Approximate values from a learned model for materials that may not exist (not first-principles results).

ML-r²SCAN+U run on SnNiTeO₆ (P4₂nm, tetragonal), T/K = 300 finished: wave-like tunneling share of κ_L in percent = 1.1
ML-r2SCAN run on Ca6PbO8 (Fm-3m), at 300 K finished: wave-like tunneling share of κ_L in percent = 5.6